Surrogate-model predictions

According to estimated r2SCAN+rVV10, the C2/m TaTe2(20-1)/P6_3/mmc WS2(0001) interface (remark: this method failed a lab check: work of separation) has a work of separation per unit area of 0.3 J m-2.
At the estimated r2SCAN+rVV10 level, the Fm-3m Cu(110)/Fd-3m LaMg2(110) interface shows a work of separation per unit area of 2.7 J m-2.
According to estimated r2SCAN+rVV10, Pna21 CdP2(100) on Pnma GeSe(001) has a work of separation per unit area of 0.5 J m-2.
According to estimated r2SCAN+rVV10, the P-6m2 NbN(10-10)/P6_3/mmc Ti3Al(0001) interface has a work of separation per unit area of 4.1 J m-2.
At the estimated r2SCAN+rVV10 level, the Pm-3m FeNi3(100)/Fm-3m VH2(111) interface shows a work of separation per unit area of 4.4 J m-2.
According to estimated r2SCAN+rVV10, the P6_3/mmc Nd(0001)/Pmmn Ag3Sn(001) interface has a work of separation per unit area of 2.2 J m-2.
At the estimated r2SCAN+rVV10 level, P63/mmc Lu(0001) on P-6m2 WN(10-12) shows a work of separation per unit area of 4 J m-2.
According to estimated r2SCAN+rVV10, the Fm-3m PaN(111)/Cmcm VB(010) interface has a work of separation per unit area of 4.3 J m-2.